Surrogate-model predictions

ML-predicted HSE06 predicts that the Al–P complex (Al<sub>Hf</sub>–P<sub>O</sub>) in ferroelectric orthorhombic HfO<sub>2</sub> (remark: shallow levels aren't counted) has a (4+/2+) CTL above the VBM of 2.42 eV.
estimated HSE06 predicts that the Mg–vacancy complex (Mg<sub>Si</sub>–V<sub>Si</sub>) in quartz (SiO<sub>2</sub>) in P3<sub>2</sub>21 (remark: shallow levels aren't counted) has a (+/0) CTL above the VBM of 1.05 eV.
ML-HSE06 predicts that Fe on Al's site next to Mg on Al's site in α-Al2O3 in R-3c (remark: shallow levels aren't counted) has a (+/0) CTL above the VBM of 0.85 eV.
ML-predicted HSE06 gives the C–Mn complex (C<sub>i</sub>–Mn<sub>i</sub>) in beta-Si<sub>3</sub>N<sub>4</sub> in P6<sub>3</sub>/m (remark: shallow levels aren't counted) a (-/2-) CTL above the VBM of 5.12 eV.
surrogate HSE06 gives the B–Fe complex (B<sub>Si</sub>–Fe<sub>C</sub>) in 4H-SiC (remark: shallow levels aren't counted) a (-/2-) CTL above the VBM of 2.86 eV.
ML-predicted HSE06 gives the C–Mn complex (C<sub>O</sub>–Mn<sub>Ga</sub>) in beta-Ga<sub>2</sub>O<sub>3</sub> in C2/m (remark: shallow levels aren't counted) a (5+/4+) CTL above the VBM of 0.62 eV.